Approximate values from a learned model for real and hypothetical materials (not simulated directly).

orthorhombic PaCo$_5$H$_2$ (space group Cmmm); ML-r2SCAN; σ$_{abs}$/V for a small spherical nanoparticle in water at λ = 400–700 nm 12.0 μm²/μm³
tetragonal La$_2$Pd$_3$NiSn$_4$ (space group P$\bar{4}$m2); ML-r2SCAN; σ$_{abs}$/V for a small spherical nanoparticle in water at λ = 400–700 nm 23.3 μm²/μm³
orthorhombic NiRuGaAl (space group Pmmm); ML-r2SCAN; σ$_{abs}$/V for a small spherical nanoparticle in water at λ = 400–700 nm 17.9 μm²/μm³
Ta3Y3Ir2 (space group Pmm2); ML-r2SCAN; σ$_{abs}$/V for a small spherical nanoparticle in water at λ = 400–700 nm 14.2 μm²/μm³
hexagonal CaLa$_5$Sn$_3$ (space group P6$_3$/mcm); ML-r2SCAN; σ$_{abs}$/V for a small spherical nanoparticle in water at λ = 400–700 nm 16.2 μm²/μm³
tetragonal DyRuTaF (space group P4/nmm); ML-r2SCAN; σ$_{abs}$/V for a small spherical nanoparticle in water at λ = 400–700 nm 12.9 μm²/μm³
Nb2ZnPdC (space group P4/mmm); ML-r2SCAN; σ$_{abs}$/V for a small spherical nanoparticle in water at λ = 400–700 nm 13.5 μm²/μm³
tetragonal ScTaZn (space group P4/nmm); ML-r2SCAN; σ$_{abs}$/V for a small spherical nanoparticle in water at λ = 400–700 nm 14.3 μm²/μm³